Neural-network predictions for real and hypothetical materials (not first-principles results).

Compound & Space group & Theory & Predicted least direct gap [eV] \\
\hline
TlCl$_2$ & R$\bar{3}$m, rhombohedral & ML-DFT-HSE06 & 3.15 \\
Li$_3$Be$_4$SbO$_8$ & Cc, monoclinic & ML-DFT-r2SCAN & 4.88 \\